Machine-learning estimates, not calculations

formula, theory, remark, result
Mo3Te4(10-11)/HfSiS(001), ML-estimated r2SCAN+rVV10, -, work of interfacial separation 0.5 J m⁻²
gold(001) coating on TiO2-terminated barium titanate (001) (cubic perovskite type), ML-estimated r2SCAN+rVV10, this method failed a lab check: a work of adhesion's change between two substrates, work of separation (WoS) 1 J m⁻²